Approximate values: calculated results with some random noise added.

The approximate dielectric-dependent hybrid with spin–orbit coupling data give the electron barrier from La0.5Bi0.5GaO3 into KNbO3 for the Bi0.5La0.5GaO3/KNbO3 heterojunction, (001) orientation, at the in-plane lattice constant of KNbO3 (remark: this method failed a lab check: barrier for electrons) as about -1.92 eV.
Approximate LDA (VASP, on a learned potential's structure, mesh ang: 32) predicts the average segregation energy per defect for a Σ3 twist (110) grain boundary in Mo with S for its roomy atom to be -0.7 eV.
Here the three-dimensional migration energy for Va_Co-mediated Ti_Co diffusion in cobalt disilicide (CoSi2) (Fm-3m, fluorite-type) is given by approximate DFT-r2SCAN as about 3.5 eV.
The table lists the approximate r²SCAN+rVV10 with HSE06 band edges hole barrier from GeS into HfO2 for orthorhombic GeS(001) grown on HfO2(010) (Pbca) as about 3.17 eV.
What does approximate DFT-r2SCAN give for the segregation energy at the most favourable site of boron in ruthenium at 750 K? -2.4 eV.
System: the In0.1875Al0.3125Ga0.5As/ZnSe heterojunction, (110) orientation, at the in-plane lattice constant of Ge (remark: this method failed a lab check: barrier for electrons); functional: approximate HSE06 with spin–orbit coupling; electron barrier from In0.1875Al0.3125Ga0.5As into ZnSe: 0.0 eV.
Using approximate r²SCAN+rVV10 with HSE06 band edges, we find that the hole barrier from Ca2GeO4 into ZrSiO4 for Pnma Ca2GeO4(101) on I41/amd ZrSiO4(100) is 0.86 eV.
What does approximate r²SCAN+rVV10 with HSE06 band edges give for the hole barrier from GaSe into YOI of YOI on GaSe (remark: this method failed a lab check: barrier for holes)? 0.51 eV.
As for crystalline Mo3Hf on amorphous Al2O3 (remark: a learned potential made the glass; doubtful), the EF − Ev at the interface with approximate r²SCAN with HSE06 band edges comes out at 4.6 eV.
If approximate DFT-HSE06 is used for a Cd–Fe defect pair (Cd_Ga–Fe_Ga) in gallium nitride (GaN), the resulting complex binding energy for neutral pair from neutral constituents (positive means attraction) is 0.39 eV.
Q: What is the approximate DFT-HSE06 metastable charge-state transition level (+3/+2) under the CBM for C on O's site next to La on Al's site in alpha-Al2O3 (R-3c) (remark: the host may rearrange around C_O–La_Al(+2))? A: 6.2 eV.
For the energy of segregation to the interface from within GaSb for H_i at the InAs/GaSb(001) heterointerface (1.33×10¹⁴ cm⁻²), the approximate DFT-r2SCAN value is -0.09 eV.
The approximate r²SCAN+rVV10 with HSE06 band edges result for the electron barrier from ZrS2 into WSeS of the WSeS/ZrS2 vdW heterojunction is about 0.79 eV.
